Learned estimates of DFT results for possibly hypothetical materials (not calculations)

Compound  Space group  System  Method  Formation energy [eV]
monoclinic NaY₂S₃  C2/m  neutral missing sodium atom, Na-rich limit  ML-r²SCAN  1.26
monoclinic Er₄RuCu  C2/c  neutral missing copper atom, Cu-rich limit  ML-r²SCAN  0.96
tetragonal Ba₄InMn₂O₆S₂  P-4m2  neutral missing manganese atom, Mn-rich limit  ML-r²SCAN  2.59
KSr2BiI2  R-3m  neutral I vacancy, I-rich  ML-r2SCAN+rVV10  3.84
Pb4SiIr3O14  Pmc21  neutral O vacancy, O-rich  ML-GGA-PBEsol  0.26
tetragonal IrGa₃  P4₂/mnm  neutral missing iridium atom, Ir-rich limit  ML-r²SCAN  2.55
Sr2AgIn7  P-4m2  neutral In vacancy, In-rich  ML-r²SCAN  0.55
SrFeF4  I4/mcm  neutral Sr vacancy, Sr-rich  ML-r²SCAN  6.98
tetragonal BaPu₂N₃  I4/mmm  neutral missing barium atom, Ba-rich limit  ML-r²SCAN  2.65
orthorhombic Sc₂Be₆SbMo₂  Pnma  neutral missing antimony atom, Sb-rich limit  ML-r²SCAN  3.22
hexagonal HfMoN₂  P-6m2  neutral missing nitrogen atom, N-rich limit  ML-r²SCAN  2.05
orthorhombic zinc sulfate  Cmcm  neutral missing oxygen atom, O-rich limit  ML-r²SCAN  2.63
orthorhombic MgNi₄O₈  Imm2  neutral missing oxygen atom, O-rich limit  ML-r2SCAN+U  0.88
orthorhombic Y₄AuS  Pnma  neutral missing sulfur atom, S-rich limit  ML-r2SCAN+rVV10  5.13
orthorhombic LaPd₂Ag₁₀  Fmmm  neutral missing silver atom, Ag-rich limit  ML-r²SCAN  0.72
trigonal ScSiO₃  P-31c  neutral missing oxygen atom, O-rich limit  ML-HSE06+D3  6.05
CuAl3O6  R-3  neutral O vacancy, O-rich  ML-r²SCAN  2.27
tetragonal AgZn₅Ga₂  I4/mmm  neutral missing silver atom, Ag-rich limit  ML-r²SCAN  0.10
CaPdHg  P-62m  neutral Ca vacancy, Ca-rich  ML-r²SCAN  2.72
cubic Ni₃PdPt  Pm-3m  neutral missing nickel atom, Ni-rich limit  ML-r²SCAN  1.09
tetragonal Zr₈Co₂Pt  I4/mmm  neutral missing cobalt atom, Co-rich limit  ML-r²SCAN  1.39
Y3AsS6  P21/m  neutral S vacancy, S-rich  ML-r2SCAN+rVV10  1.51
cubic Ca₁₃Si₃  Pm-3m  neutral missing calcium atom, Ca-rich limit  ML-r²SCAN  0.33
orthorhombic La₅In₂Ge  Pbam  neutral missing germanium atom, Ge-rich limit  ML-r²SCAN  2.69
trigonal YAuSb  P3m1  neutral missing antimony atom, Sb-rich limit  ML-r²SCAN  1.70
orthorhombic Sr₃CrN₄  Pmn2₁  neutral missing chromium atom, Cr-rich limit  ML-r²SCAN  6.93
In4GeSb2S  I-42m  neutral S vacancy, S-rich  ML-r2SCAN+rVV10  2.87
cubic Y₄Pd₃In  Im-3m  neutral missing indium atom, In-rich limit  ML-r²SCAN  1.62
orthorhombic YIrZn  Pnma  neutral missing zinc atom, Zn-rich limit  ML-r²SCAN  1.71
La4AuS2  Cmcm  neutral S vacancy, S-rich  ML-r²SCAN  5.21
cubic Ni₂NbSb  Fm-3m  neutral missing nickel atom, Ni-rich limit  ML-r2SCAN+rVV10  -0.33
Heusler TiNi₂Sn  -  neutral missing nickel atom, Ni-rich limit  ML-r²SCAN  0.17